Learned estimates of DFT results for known or invented materials (not first-principles results):

| formula | space group | method | estimated E_gap [eV] |
|---|---|---|---|
| CaGe(SO4)3 | R3c | ML-HSE06 | 4.8 |
| Bi₂MgO₄ | P4/ncc, #130 | ML-HSE06 | 3.4 |
| Sc2Si2O7 | P21/c | ML-G0W0 with spin-orbit coupling | 7.8 |
| Cr₁₀Te₃S₉O₄ | Cmmm, #65 | ML-HSE06 | 0.0 |
| Rb6Ba3In3B5O18 | P4/mmm | ML-HSE06 | 3.3 |
| V₃Co₂Ir₄ | C2/m, #12 | ML-HSE06 | 0.0 |
| CaBi₂Se₄ | R-3m, #166 | ML-HSEsol | 1.2 |
| SrMnNiAs₂ | I-4m2, #119 | ML-HSE06 | 0.0 |
| La₄Zn₃O₉ | P2₁/c, #14 | ML-HSE06 | 4.2 |
| C₂₆H₂₀Co₂Br₂N₄O₄ | P-1, #2 | ML-HSE06 | 3.3 |
| SnGe3H10CN4 | C2 | ML-HSE06 | 3.0 |
| Ba₃TiO₅ | P4/mmm, #123 | ML-HSE06 | 3.6 |
| AlVP₄ | Fm-3m, #225 | ML-HSE06 | 0.0 |
| Li₁₀U₅Te₃S₂O₃₅ | Ama2, #40 | ML-HSE06 | 3.4 |
| Rb₉AsTe₃ | Pm-3m, #221 | ML-HSE06 | 1.1 |
| SrGaSiH | P3m1 | an ML model of an optimally tuned hybrid with spin-orbit coupling | 1.0 |